Machine-learning estimates, not calculations

At the ML-HSE06 level, the first-neighbour pair formed by the H interstitial and an extra Li atom between lattice sites in monoclinic HfO2 shows a pair binding energy at total charge -2 of 0.06 eV.